A fitted model's guesses for possibly hypothetical materials (not simulated directly).

Calculations on SnLi₂Cs₄O₅ (P1) (absolute temperature 300 K) with ML-r2SCAN yield a median free path (heat carriers) of 7.2 nm.

With ML-r2SCAN+U+rVV10, we obtain for In₂MnI₈ (C2/m) (absolute temperature 300 K) a median free path (heat carriers) of 9.8 nm.

With ML-r2SCAN, we obtain for GaLaBaO₄ (I4mm) (absolute temperature 300 K) a median free path (heat carriers) of 28.7 nm.

With ML-r2SCAN, we obtain for BaBiO₅Ta (P1̄) (absolute temperature 300 K) a median free path (heat carriers) of 18.2 nm.

With ML-r2SCAN, we obtain for LaAsO₄ (P2₁/c) (absolute temperature 300 K) a median free path (heat carriers) of 15.4 nm.

With ML-r2SCAN, we obtain for PbNa₂O₃ (P6₃/mcm) (absolute temperature 300 K) a median free path (heat carriers) of 26.2 nm.

With ML-r2SCAN, we obtain for Ba3CoON2 (P4/mmm) (at 300 K) a median free path (heat carriers) of 9.9 nm.

Calculations on CsN10 (Im-3) (at 300 K) with ML-r2SCAN yield a median free path (heat carriers) of 6.2 nm.

Calculations on RaCa4Se5 (C2/m) (at 300 K) with ML-r2SCAN+rVV10 yield a median free path (heat carriers) of 27.4 nm.

Calculations on K3Rb2Li5Cd5O10 (P21/c) (at 300 K) with ML-r2SCAN+U yield a median free path (heat carriers) of 9.0 nm.

Calculations on Sr5TeAs4 (I4/m) (at 300 K) with ML-r2SCAN+rVV10 yield a median free path (heat carriers) of 24.7 nm.

With ML-r2SCAN+U, we obtain for Ta3Mo(AsO4)6 (R3) (at 300 K) a median free path (heat carriers) of 14.0 nm.

Calculations on Li4Cd2P2Se (P-3m1) (at 300 K) with ML-r2SCAN+rVV10 yield a median free path (heat carriers) of 19.2 nm.

Calculations on AlAgSeS (I2₁2₁2₁) (absolute temperature 300 K) with ML-r2SCAN yield a median free path (heat carriers) of 3.50 nm.

With ML-r2SCAN, we obtain for BiAcO₂Se (P2₁/m) (absolute temperature 300 K) a median free path (heat carriers) of 17.7 nm.

With ML-r2SCAN, we obtain for Ga₂NiO₄ (Imma) (absolute temperature 300 K) a median free path (heat carriers) of 243 nm.

With ML-r2SCAN, we obtain for VIrO₄ (Cmcm) (absolute temperature 300 K) a median free path (heat carriers) of 132 nm.

With ML-r2SCAN+rVV10, we obtain for MnHg2S3 (Cmc21) (at 300 K) a median free path (heat carriers) of 11.8 nm.

Calculations on PdLi₂S₂ (Cmc2₁) (absolute temperature 300 K) with ML-r2SCAN yield a median free path (heat carriers) of 22.8 nm.

Calculations on NiLu₂O₅ (P4₂/mbc) (absolute temperature 300 K) with ML-r2SCAN yield a median free path (heat carriers) of 49 nm.

Calculations on Sc₂Te₃O₉ (Pnma) (absolute temperature 300 K) with ML-r2SCAN yield a median free path (heat carriers) of 22.8 nm.

With ML-r2SCAN, we obtain for HgCdS2 (Pmn21) (at 300 K) a median free path (heat carriers) of 4.8 nm.

With ML-r2SCAN, we obtain for Gd₂CsAsS₄ (P1) (absolute temperature 300 K) a median free path (heat carriers) of 20.7 nm.

Calculations on Au₂BaGeSe₃S (P1) (absolute temperature 300 K) with ML-r2SCAN+rVV10 yield a median free path (heat carriers) of 11.9 nm.

With ML-r2SCAN, we obtain for antipovite (Cu₅O₁₀P₂) (absolute temperature 300 K) a median free path (heat carriers) of 9.2 nm.

Calculations on SiAsS₃ (R3̄) (absolute temperature 300 K) with ML-r2SCAN+rVV10 yield a median free path (heat carriers) of 32.1 nm.

With ML-r2SCAN, we obtain for Rb4HfO4 (P-1) (at 300 K) a median free path (heat carriers) of 10.4 nm.

With ML-r2SCAN, we obtain for CaCuScSe3 (Cmcm) (at 300 K) a median free path (heat carriers) of 11.2 nm.

With ML-r2SCAN, we obtain for Co₄CsO₈ (P6₃/mmc) (absolute temperature 300 K) a median free path (heat carriers) of 28.7 nm.

With ML-r2SCAN, we obtain for Ca2Sc2O5 (Cmce) (at 300 K) a median free path (heat carriers) of 9.0 nm.

Calculations on InAgSe₂ (I4̄2d) (absolute temperature 300 K) with ML-r2SCAN yield a median free path (heat carriers) of 6.8 nm.

Calculations on Ga₂Se₅ (Cc) (absolute temperature 300 K) with ML-r2SCAN yield a median free path (heat carriers) of 26.0 nm.